Crystal	Space group	Case	Theory	Remark	Result
mercury(II) tellurite (HgTeO$_{3}$)	P-1	-	ML-r2SCAN meta-GGA	-	average linear thermal expansivity at T = 300 K 14.4 ppm/°C
AgCa$_{6}$F$_{32}$Fe$_{2}$Rh$_{3}$	P1	-	ML-r²SCAN+U	-	hole effective mass m$_{h}$* 25.3 m_0
BrI$_{3}$Ti$_{2}$	P4$_{1}$2$_{1}$2	-	ML-HSE06 hybrid DFT	-	clamped-ion dielectric permittivity ε(∞) 4.46
strontium metavanadate (SrV$_{2}$O$_{6}$)	C2/m	(10-1)-oriented surface	ML-r2SCAN meta-GGA	-	E$_{surf}$ 0.46 J/m²
scandium niobate (ScNbO$_{4}$)	Pnc2	Ni$_\text{Sc}$ center	ML-HSE06 hybrid DFT	further charges may be stable	transition level ε(1-/0) measured from the VBM 1.27 eV
a-Si$_{0.63}$Bi$_{0.37}$O$_{1.81}$	-	-	ML-r²SCAN with HSE06's shift	a learned potential made the glass; this method failed a lab check	predicted E$_{Tauc}$ 4.36 eV
(11-21) CTa$_{6}$ surface	P-31m	-	ML-r2SCAN meta-GGA	-	E$_{surf}$ 2.72 J/m²
sodium bisulfate (NaHSO$_{4}$)	P2$_{1}$/c	(001)-oriented surface	ML-r2SCAN meta-GGA	-	E$_{surf}$ 0.24 J/m²
a-S$_{0.45}$Sb$_{0.3}$Se$_{0.15}$Hf$_{0.1}$	-	-	ML-r²SCAN+rVV10	a learned potential made the glass	density ρ 4.78 g/cm^3
B$_{6}$GaO$_{12}$PZn$_{3}$	R3m	-	ML-r2SCAN meta-GGA	without LO-TO splitting	maximum zone-center phonon frequency (no LO-TO splitting) 1127 cm-1
Bi$_{2}$O$_{4}$Pb	P-4	-	ML-HSEsol	-	formation energy -1.11 eV/atom
Cu$_{6}$InMg	Amm2	paired Cu-on-Mg and Mg-on-Cu antisites, charge: 0	ML-r2SCAN meta-GGA	-	swap energy ΔE$_{swap}$ for two nearby atoms 0.05 eV
AlHf3N2	P63/mmc	(10-10) surface	ML-RPBE	-	chlorine adsorption energy calculated with the RPBE functional -2.16 eV
a-S$_{0.59}$Sb$_{0.29}$As$_{0.12}$	-	-	ML-HSE06 hybrid DFT	a learned potential made the glass	predicted E$_{g}$ excluding tail states 2.35 eV
Ba3Tb2Dy4Se12	P21/m	-	ML-HSE06 hybrid DFT	4f levels left out	predicted band gap 1.73 eV
Au(001) on V2O5(001) (shcherbinaite structure)	-	-	ML-r²SCAN+rVV10 with HSE06 band edges	-	n-type SBH 0.55 eV
O$_{9}$Ra$_{3}$Sc$_{4}$	R-3m	-	ML-HSE06 hybrid DFT	-	predicted band gap 4.92 eV
Ag2CdGeTe2Se2	C2	Sr on Ag's site	ML-r²SCAN+rVV10 with HSE06 band edges	further charges may be stable	transition level ε(0/1+) measured from the VBM 0.77 eV
TiGe	Cmcm	(132) surface	ML-RPBE	-	hydrogen adsorption energy calculated with the RPBE functional 0.05 eV
Be$_{4}$Br$_{2}$Cl$_{13}$LaTe$_{14}$	Fmm2	-	ML-HSE06 hybrid DFT	-	predicted band gap 1.47 eV
CoTc4Ni3O16	Ia-3	-	ML-r2SCAN meta-GGA	-	formation energy -1.44 eV/atom
Ag$_{2}$Cr$_{2}$Se$_{6}$Ti	Pmmn	-	ML-G0W0 with spin-orbit coupling	-	predicted band gap 0.93 eV
Cd$_{2}$Mg$_{2}$SeTe$_{3}$	C2	Li$_\text{Cd}$ center, in the growth that favours it most	ML-r²SCAN+rVV10 with HSE06 band edges	further charges may be stable	formation energy with the Fermi level at midgap 0.31 eV
CdSe$_{5}$Zn$_{4}$	P3m1	at 300 K	ML-r²SCAN+rVV10	-	isotopically pure lattice thermal conductivity 6.7 W/m-K
(001) O$_{3}$Ra$_{2}$ surface	P4/nmm	-	ML-r2SCAN meta-GGA	-	E$_{surf}$ 0.30 J/m²
CaNi$_{2}$O$_{18}$V$_{6}$	C2/m	-	ML-r²SCAN+U	-	hole effective mass m$_{h}$* 5.7 m_0
orthorhombic WTe$_{2}$(001) on top of cubic ZrO$_{2}$(111)	-	-	ML-r²SCAN+rVV10	this method failed a lab check	work of separation 0.36 J/m²
interface between crystalline Hf$_{3}$WC$_{4}$ and a-SiO$_{2}$	-	-	ML-r2SCAN meta-GGA	a learned potential made the glass; this method failed a lab check	effective work function 3.84 eV
GaN$_{2}$Sc	P2$_{1}$2$_{1}$2$_{1}$	-	ML-r2SCAN meta-GGA	-	clamped-ion dielectric permittivity ε(∞) 6.14
(112) CdNi$_{4}$Pd$_{11}$Se$_{2}$ surface	P4/mmm	-	ML-RPBE	-	hydrogen adsorption energy calculated with the RPBE functional -0.41 eV
(011) AlF$_{38}$Sb$_{7}$Sr$_{7}$ surface	Pbcm	from the bulk band edges	ML-r2SCAN meta-GGA	-	IP 7.08 eV
tetragonal NdSF(001) covered by tetragonal Ta$_{3}$B$_{2}$(110)	-	-	ML-r²SCAN+rVV10 with HSE06 band edges	this method failed a lab check; 4f levels left out	n-type SBH -0.24 eV